Surrogate-model predictions

compound, theory, remark, work of interfacial separation [J/m^2]
IrO2(101) [P42/mnm]/FeNi3(100) [Pm-3m] interface, surrogate r2SCAN+rVV10, -, 3.93
V(110) [Im-3m]/GdGaO3(100) [Pnma] interface, surrogate r2SCAN+rVV10, this method failed a lab check: work of separation, 3.14